* Mn23C6 (Fm-3m): ML-r2SCAN meta-GGA K0 117 GPa
* ScGaO3 (01-15) (R-3): ML-r²SCAN+rVV10 surface energy per unit area 1.62 J m-2
* Hf6Pd (113) (Cmcm): ML-r2SCAN meta-GGA WF 3.93 eV
* Y2HfO5 (24-1) (C2/c): ML-r²SCAN+rVV10 IP 6.27 eV
* Hf2TaCo9B6 (P-3): ML-r2SCAN meta-GGA K0 265 GPa
* Pt2SnSe6 (C2/m), (31-2) surface, from the bulk band edges: ML-r2SCAN meta-GGA IP 5.56 eV
* lead metastannate/Pb0.5Ca0.5SnO3 heterojunction, (001) orientation, at the in-plane lattice constant of Ba0.5Sr0.5HfO3: an ML model of a dielectric-dependent hybrid + spin-orbit coupling (remark: this method failed a lab check) band offset CBM(Ca0.5Pb0.5SnO3) − CBM(PbSnO3) 0.23 eV
* Mg4Pt2RhO8 (Cmm2), neutral O-site vacancy, in the oxygen-rich limit: ML-r2SCAN meta-GGA ΔEf 3.12 eV